Values estimated by a neural network (not simulated directly)

| Formula | Space group | Case | Method | Remark | Result |
|---|---|---|---|---|---|
| Ba$_{5}$Nb$_{4}$O$_{15}$ | P$\bar{3}$m1 | vacancy on the O sublattice, in the growth that favours it most | ML-r2SCAN with HSE06 band edges | further charges may be stable | defect formation enthalpy with the Fermi energy at midgap -1.99 eV |
| FrMgGaF6 | Imma | - | ML-hybrid DFT (HSE06) | - | predicted energy gap 7.96 eV |
| MgAl$_{11}$Pd$_{2}$Pt$_{2}$ | Pm | - | ML-DFT (r2SCAN) | - | free-carrier plasma frequency 5.04 eV |
| Ba$_{2}$Sr$_{3}$MgTe$_{6}$ | C2/m | - | ML-r2SCAN+rVV10 | - | electron effective mass 0.40 m0 |
| SrTiO$_{3}$ (110) (Pm$\bar{3}$m)/SiGe (110) (F$\bar{4}$3m) | - | - | ML-r2SCAN+rVV10 with HSE06 band edges | - | ΔE$_{v}$ (film relative to the substrate) -3.36 eV |
| TaMnFeIr | Pmmm | - | ML-DFT (r2SCAN) | - | free-carrier plasma frequency 3.62 eV |
| Ru (10$\bar{1}$1)/1L-phosphorene junction | - | - | ML-r2SCAN+rVV10 with HSE06 band edges | this method failed a lab check | Φ$_{Bn}$ 0.55 eV |
| P-3m1 Sb2Te(0001) on Pnma GdAlO3(100) | - | - | ML-r2SCAN+rVV10 with HSE06 band edges | this method failed a lab check; 4f levels left out | Φ$_{Bn}$ 3.52 eV |
| melt-quenched amorphous germanium-arsenic-tellurium-selenium (21 at.% Ge, 20 at.% As, 15 at.% Te and 44 at.% Se) | - | - | ML-hybrid DFT (HSE06) | a learned potential made the glass | predicted band gap (tail states excluded) 1.88 eV |
| Ir (001) in contact with Ta-terminated ε-Fe2N-type Ta$_{2}$N (0001) | - | - | ML-r2SCAN+rVV10 | this method failed a lab check | ideal work of separation 6.59 J/m2 |
| Ti$_{2}$ScS | P6$_{3}$/mmc | interstitial S (S$_{i}$) diffusion, path: the easiest | ML-r2SCAN on a learned potential's paths | - | migration energy ΔE$_{m}$ 1.70 eV |
| cesium tetramolybdate | P$\bar{1}$ | - | ML-DFT (r2SCAN) | - | electron effective mass 18.2 m0 |
| C$_{12}$H$_{12}$CoO$_{6}$ | P2$_{1}$/c | - | ML-r2SCAN+rVV10 | - | electron effective mass 7.9 m0 |
| TlMgGaS3 | P21/m | S on Mg's site | ML-hybrid DFT (HSE06) | further charges may be stable | (0/1−) CTL above the VBM 0.93 eV |
| Cs6Ti3Mn5Pb3O26 | C2 | - | ML-r2SCAN+U | - | shear elastic modulus 25.9 GPa |
| Ti$_{2}$O (10$\bar{1}$0) (P$\bar{3}$m1) on top of Na$_{3}$OCl (110) (Pm$\bar{3}$m) | - | - | ML-r2SCAN+rVV10 with HSE06 band edges | this method failed a lab check | Φ$_{Bn}$ 0.09 eV |